Calculated results with some random noise added

According to approximate DFT-HSE06, the F-H pair (F_i–H_i) in monoclinic indium gallium zinc oxide [#10] (an ordered alloy) has a (+/0) CTL above the VBM of 0.74 eV.
According to approximate DFT-HSE06, the Sc-C pair (Sc_Si–C_i) in 4H-carborundum [#186] (remark: Sc_Si–C_i(+3) can rearrange into a lower defect; Sc_Si–C_i(+3) may not be converged) has a (3+/+) CTL above the VBM of 0.17 eV.
According to approximate DFT-HSE06, the Ge–vacancy pair (Ge_C–V_C) in diamond (carbon) has a (+/0) CTL above the VBM of 0.17 eV.
At the approximate DFT-HSE06 level, the Al-Y pair (Al_Ti–Y_Ti) in anatase titanium(IV) oxide shows a (0/2-) CTL above the VBM of 1.12 eV.
According to approximate DFT-HSE06, the Mg-N pair (Mg_Al–N_O) in corundum (aluminum(III) oxide) (remark: Mg_Al–N_O(+4) can rearrange into a lower defect; Mg_Al–N_O(+4) may not be converged) has a (4+/3+) CTL above the VBM of -0.18 eV.
At the approximate DFT-HSE06 level, Li on Ga's site next to N on O's site in β-Ga2O3 [C2/m] shows a (3+/2+) CTL above the VBM of 1.94 eV.
According to approximate DFT-HSE06, the In-Cu pair (In_Hf–Cu_i) in m-hafnium(IV) oxide (remark: the host may rearrange around In_Hf–Cu_i(-2)) has a (0/2-) CTL above the VBM of 4.64 eV.
At the approximate DFT-HSE06 level, Ge on Zr's site next to Ti on Zr's site in monoclinic ZrO2 [P21/c] (remark: the host may rearrange around Ge_Zr–Ti_Zr(+2)) shows a (2+/+) CTL above the VBM of 0.32 eV.
At the approximate DFT-HSE06 level, the vacancy-F pair (V_Ca–F_i) in α-calcium difluoride shows a (-/2-) CTL above the VBM of 2.04 eV.
At the approximate DFT-HSE06 level, the O-vacancy pair (O_N–V_N) in beta-trisilicon tetranitride [#176] shows a (0/-) CTL above the VBM of 4.69 eV.
According to approximate DFT-HSE06, the Al-Zn pair (Al_In–Zn_In) in bixbyite diindium trioxide [#206] (remark: the host may rearrange around Al_In–Zn_In(+1)) has a (+/0) CTL above the VBM of 0.86 eV.
At the approximate DFT-HSE06 level, the Fe-Mg pair (Fe_Ga–Mg_Ga) in wurtzite gallium mononitride shows a (0/-) CTL above the VBM of 0.88 eV.
At the approximate DFT-HSE06 level, the Si-vacancy pair (Si_Sb–V_Ga) in zincblende gallium(III) antimonide (remark: Si_Sb–v_Ga can rearrange into a lower defect) shows a (2-/3-) CTL above the VBM of 0.2 eV.
According to approximate DFT-HSE06, the S-vacancy pair (S_N–V_Al) in wurtzite aluminium nitride [#186] (remark: S_N–v_Al can rearrange into a lower defect) has a (+/0) CTL above the VBM of 1.92 eV.
According to approximate DFT-HSE06, the Ga-S pair (Ga_As–S_As) in ZB gallium monoarsenide has a (0/-) CTL above the VBM of -0.21 eV.
According to approximate DFT-HSE06, a sulfur–zinc divacancy (V_S–V_Zn) in cubic zinc monosulfide (remark: the host may rearrange around v_S–v_Zn(+2)) has a (2+/0) CTL above the VBM of 1.13 eV.
According to approximate DFT-HSE06, Al on Zn's site next to a vacancy of Zn in zinc-blende ZnSe [F-43m] (remark: the host may rearrange around Al_Zn–v_Zn(+1)) has a (+/0) CTL above the VBM of 0 eV.
According to approximate DFT-HSE06, As on Si's site next to As on Si's site in alpha-quartz SiO2 [P3221] (remark: the host may rearrange around As_Si–As_Si(0)) has a (2+/0) CTL above the VBM of 2.97 eV.
According to approximate DFT-HSE06, Zr on La's site next to interstitial O in hexagonal La2O3 [P-3m1] has a (2+/+) CTL above the VBM of 0.65 eV.
At the approximate DFT-HSE06 level, the Al-Pt pair (Al_Si–Pt_Si) in elemental silicon-I shows a (0/-) CTL above the VBM of 0.68 eV.
At the approximate DFT-HSE06 level, the Te-vacancy pair (Te_P–V_P) in zincblende gallium monophosphide (remark: Te_P–v_P can rearrange into a lower defect) shows a (2+/0) CTL above the VBM of 0.88 eV.